Estimates, from a fitted model

Columns: ML-estimated band gap [electronvolts]; ML-estimated room-temperature thermal conductivity [W/(cm K)]; ML-estimated bulk modulus B [GPa]; ML-estimated atomic volume [Å³]; ML-estimated dielectric constant
PbTe0.45Se0.35S0.184O0.016 = 0.34 0.0090 45.4 30.1 291
CrFe(SbO3)2 = 1.7 0.0264 83 13.08 15.5
Nd2Sn2Te7 = 0.26 0.0077 40.3 31.7 23.1
Rb7La3Sn3Pt6S20 = 1.8 0.0091 29.5 26.5 10.7
Na6Mg3Al10Zn3O24 = 5.5 0.0359 94 12.14 7.5
Ca4HfN4 = 2.1 0.0359 97 16.73 14.8
Bi0.7Sb0.3SI = 1.6 0.0067 23.0 29.8 48.6
Ce2O7Y2 = 3.4 0.063 168 13.88 21.2
LaV0.99P0.01Se2O = 0.48 0.0156 94 19.04 23.1
Nd6MgSn2S14 = 2.2 0.0086 64 22.8 18.5
BaHf0.51Ru0.49O3 = 1.3 0.0420 175 13.71 24.7
Tb2CuGa2Se6O19 = 3.2 0.0191 50 13.90 9.5
Zn0.71Ni0.29O = 3.5 0.077 171 9.90 14.1
Na10Cd3Si6Pt2Se22 = 2.0 0.0059 29.8 25.0 10.2
Na2Rb0.04Li1.96B2O5 = 6.0 0.0210 58 10.19 7.9
Co3O2Br2 (I213) = 3.2 0.0312 37.6 17.47 7.0